Estimated by a model fitted to DFT

Task: estimate the ML-predicted HSE06 result for a W–Sn defect pair (W(C)–Sn(C)) in diamond (C) (remark: shallow levels aren't counted).
Answer: (+1/0) thermodynamic transition level above the valence band edge 3.18 eV

Q: What does surrogate HSE06 give for a Na–F defect pair (Na(i)–F(O)) in α-Al2O3 in #167?
A: The binding energy (energy cost of separating the pair) for Fermi energy at the valence band edge is -0.39 eV.

Q: What does ML-HSE06 give for Cd diffusing interstitially in monoclinic HfO2 in #14 (charge state +2)?
A: The migration barrier is 2.51 eV.

Q: What does ML-estimated HSE06 give for Lu diffusing interstitially in zircon-type ZrSiO4 in #141 (charge state +3)?
A: The migration barrier is 1.31 eV.

Q: What does ML-HSE06 give for a Se–Ag defect pair (Se(Si)–Ag(Si)) in 4H-SiC?
A: The binding energy (energy cost of separating the pair) for (Ag(Si)-Se(Si))′′ formed from Ag(Si)′′ + Se(Si)× is 1.47 eV.

Task: estimate the surrogate HSE06 result for a Sn–C defect pair (Sn(Mg)–C(Mg)) in B1 MgO.
Answer: binding energy (energy cost of separating the pair) for (C(Mg)-Sn(Mg))•• formed from C(Mg)× + Sn(Mg)•• 1.44 eV

Task: estimate the estimated HSE06 result for a Ta–Cl defect pair (Ta(Zn)–Cl(Se)) in cubic ZnSe.
Answer: binding energy (energy cost of separating the pair) for neutral defects 0.92 eV

Task: estimate the ML-HSE06 result for Sc on Zr's site next to Se on O's site in monoclinic ZrO2 in P21/c.
Answer: binding energy (energy cost of separating the pair) for (Sc(Zr)-Se(O))′ formed from Sc(Zr)′ + Se(O)× 0.25 eV

Task: estimate the estimated HSE06 result for H on Si's site next to interstitial K in diamond cubic Si in Fd-3m (remark: shallow levels aren't counted).
Answer: (0/-1) thermodynamic transition level below the conduction band edge 0.06 eV

Task: estimate the ML-predicted HSE06 result for a Cl–C defect pair (Cl(i)–C(O)) in C-type Y2O3.
Answer: binding energy (energy cost of separating the pair) for (C(O)-Cl(i))• formed from C(O)•• + Cl(i)′ 2.24 eV

Task: estimate the ML-HSE06 result for a Ni–Zn defect pair (Ni(i)–Zn(Al)) in wurtzite AlN.
Answer: binding energy (energy cost of separating the pair) for (Zn(Al)-Ni(i))× formed from Zn(Al)′ + Ni(i)• 0.97 eV

Q: What does estimated HSE06 give for a Cr–Y defect pair (Cr(i)–Y(Zn)) in InGaZnO4 in #10 (ordered arrangement of the alloy atoms)?
A: The binding energy (energy cost of separating the pair) for (Y(Zn)-Cr(i))•••• formed from Y(Zn)• + Cr(i)••• is -1.12 eV.

Task: estimate the ML-estimated HSE06 result for Br on O's site next to interstitial F in bixbyite In2O3 in Ia-3 (remark: shallow levels aren't counted).
Answer: (+3/+2) thermodynamic transition level above the valence band edge 0.13 eV

Q: What does ML-HSE06 give for As on In's site next to interstitial Mn in zinc-blende InP in F-43m (remark: shallow levels aren't counted)?
A: The (+1/0) thermodynamic transition level above the valence band edge is 1.15 eV.

Q: What does surrogate HSE06 give for a Ni–N defect pair (Ni(i)–N(O)) in A-type La2O3 (remark: shallow levels aren't counted)?
A: The (+4/+3) thermodynamic transition level above the valence band edge is 1.52 eV.

Q: What does estimated HSE06 give for a defect pair of the vanadium interstitial and a Ge atom occupying a Ga lattice site in wurtzite GaN in #186?
A: The binding energy (energy cost of separating the pair) for neutral defects is 0.31 eV.

Q: What does ML-predicted HSE06 give for a P–B defect pair (P(Si)–B(Ge)) in zinc-blende SiGe in #216 (ordered arrangement of the alloy atoms)?
A: The binding energy (energy cost of separating the pair) for Fermi energy at the conduction band edge is 0.23 eV.

Q: What does ML-r2SCAN give for P diffusing interstitially in β-Ga2O3 in #12 (charge state -1)?
A: The migration barrier is 1.02 eV.

Task: estimate the estimated HSE06 result for a vacancy–W defect pair (V(Zr)–W(Hf)) in HfZrO4 in #7 (ordered arrangement of the alloy atoms).
Answer: binding energy (energy cost of separating the pair) for (W(Hf)-V(Zr))′′ formed from W(Hf)•• + V(Zr)′′′′ 1.95 eV

Q: What does ML-predicted HSE06 give for a Ti–Sc defect pair (Ti(W)–Sc(W)) in 2H-WSe2 (remark: shallow levels aren't counted)?
A: The (+1/0) thermodynamic transition level above the valence band edge is 0.01 eV.

Q: What does estimated HSE06 give for C on B's site next to interstitial Mn in h-BN in P63/mmc?
A: The binding energy (energy cost of separating the pair) for (C(B)-Mn(i))••• formed from C(B)• + Mn(i)•• is -1.86 eV.

Q: What does ML-estimated HSE06 give for a vacancy–Nb defect pair (V(Ge)–Nb(Ge)) in α-quartz GeO2 (remark: shallow levels aren't counted)?
A: The (-1/-3) thermodynamic transition level above the valence band edge is 4.22 eV.

Q: What does ML-r2SCAN give for W diffusing interstitially in rhombohedral LaAlO3 in #167 (charge state +4)?
A: The migration barrier is 2.28 eV.

Q: What does ML-HSE06 give for a N–Cl defect pair (N(i)–Cl(S)) in zinc-blende ZnS in #216?
A: The binding energy (energy cost of separating the pair) for (Cl(S)-N(i))•• formed from Cl(S)• + N(i)• is -0.4 eV.